# Approximate values from a learned model (not simulated directly)

Compound, Space group, Case, Method, Migration energy [eV]
Cd2UF8, "I-42m, no. 121", "vacancy-mediated F self-diffusion, ion charge: -1, path: the easiest", ML-HSE06 on a learned potential's paths, 0.11
Sr3PbGa8S16, "Fddd, no. 70", "migration of the S interstitial, path: the easiest", ML-HSE06 on a learned potential's paths, 0.85
Ga, "P6/mmm, no. 191", "vacancy-mediated Ga self-diffusion, path: the easiest", ML-r2SCAN on a learned potential's paths, 0.16
CoW2, Immm, "W migration by the vacancy mechanism, path: the easiest", ML-r2SCAN on a learned potential's paths, 1.95
Ba2Cu3O5, "Cmmm, no. 65", "migration of the O interstitial, ion charge: -2, path: the easiest", ML-r2SCAN on a learned potential's paths, 1.43
ZnTiO4, "P2/c, no. 13", "vacancy-mediated O self-diffusion, ion charge: -2, path: the easiest", ML-r2SCAN on a learned potential's paths, 0.89
W4Zn2B, Fd-3m, "B migration by the vacancy mechanism, path: the easiest", ML-r2SCAN on a learned potential's paths, 2.99
ZrCu7Pd24Rh4, C2/m, "Pd migration by the vacancy mechanism, path: the easiest", ML-r2SCAN on a learned potential's paths, 0.95
V4ZnGeC2, "P-6m2, no. 187", "vacancy-mediated C self-diffusion, path: the easiest", ML-r2SCAN on a learned potential's paths, 2.73
Cs3K2NpO6, "C2/m, no. 12", "vacancy-mediated O self-diffusion, ion charge: -2, path: the easiest", ML-HSE06 on a learned potential's paths, 0.87
PdGe, Pnma, "Ge migration by the interstitial mechanism, path: the easiest", ML-r2SCAN on a learned potential's paths, 0.39
Ti4SbSi7, I212121, "Si migration by the interstitial mechanism, path: the easiest", ML-r2SCAN on a learned potential's paths, 0.36
Ca2Nb2TeO10, Pbca, "Ca migration by the vacancy mechanism, charge: 2, path: the easiest", ML-r2SCAN on a learned potential's paths, 1.62
AgGaSe2, I-42d, "Ag migration by the interstitial mechanism, charge: 1, path: the easiest", ML-HSE06 on a learned potential's paths, 0.04
Sr3Ca5, P4mm, "Ca migration by the interstitial mechanism, path: the easiest", ML-r2SCAN on a learned potential's paths, 0.21
GaO, P63mc, "O migration by the vacancy mechanism, charge: -3, path: the easiest", ML-r2SCAN on a learned potential's paths, 1.63
ScTiAs2, "P4/mmm, no. 123", "vacancy-mediated As self-diffusion, path: the easiest", ML-r2SCAN on a learned potential's paths, 2.14
CaGe2O5, "C2/c, no. 15", "vacancy-mediated Ca self-diffusion, ion charge: 3, path: the easiest", ML-r2SCAN on a learned potential's paths, 3.33
SrY2O4, Pnma, "Sr migration by the interstitial mechanism, charge: 2, path: the easiest", ML-HSE06 on a learned potential's paths, 1.18
In3ScO6, Ia-3, "O migration by the vacancy mechanism, charge: -2, path: the easiest", ML-r2SCAN on a learned potential's paths, 0.89
InAlSeS2, "Cc, no. 9", "migration of the Al interstitial, ion charge: 2, path: the easiest", ML-r2SCAN+rVV10 on a learned potential's paths, 1.02
Ba3Y3Ge2, "C2/c, no. 15", "migration of the Y interstitial, path: the easiest", ML-r2SCAN on a learned potential's paths, 0.63
MgScReN4, "Imma, no. 74", "migration of the N interstitial, path: the easiest", ML-r2SCAN on a learned potential's paths, 0.93
La2Te3, "R-3m, no. 166", "vacancy-mediated La self-diffusion, ion charge: 3, path: the easiest", ML-HSE06 on a learned potential's paths, 1.27